# Output of a DFT surrogate for known or invented materials

ML-r²SCAN+rVV10 run on K4SrMg3HCl11 (R-3m, rhombohedral) finished: hole effective mass = 5.4 m₀
ML-r²SCAN+rVV10 run on Fr7BaAu7I2Br42 (C2) finished: hole effective mass = 6.8 m₀
ML-r²SCAN+U run on NaTl2Mo2F10 (P-1) finished: hole effective mass = 8.4 m₀
ML-r2SCAN run on Sr2CaHg2TeO7 (P63/m, hexagonal) finished: hole effective mass = 2.20 m₀
ML-r²SCAN+U run on BaSrMnO4 (R-3m, rhombohedral) finished: hole effective mass = 2.73 m₀
ML-r2SCAN run on BaAgMgF6 (C2/m, monoclinic) finished: hole effective mass = 13.9 m₀
ML-r²SCAN+rVV10 run on C7H7AgO3Ba (P21/c) finished: hole effective mass = 4.3 m₀
ML-r²SCAN+U run on CsK3Sc4Cu4F24 (R32) finished: hole effective mass = 39 m₀
ML-r²SCAN+rVV10 run on AlGaCl6 (R-3, rhombohedral) finished: hole effective mass = 3.11 m₀
ML-r2SCAN run on Cd2GaF7 (Pnma) finished: hole effective mass = 9.3 m₀
ML-r2SCAN run on ZrO(SeO4) (Pnma, orthorhombic) finished: hole effective mass = 2.07 m₀
ML-r²SCAN+U run on BaMgNiO3 (P21/m, monoclinic) finished: hole effective mass = 3.2 m₀
ML-r2SCAN run on Ta12O29(SeO4) (Cm) finished: hole effective mass = 6.4 m₀
ML-HSE06 run on HgPbAu3I3O12 (P4mm) finished: hole effective mass = 2.42 m₀
ML-r²SCAN+rVV10 run on Y2In2CS3 (P3m1, trigonal) finished: hole effective mass = 0.66 m₀
ML-r2SCAN run on Nb2Mo2O11 (C2) finished: hole effective mass = 3.7 m₀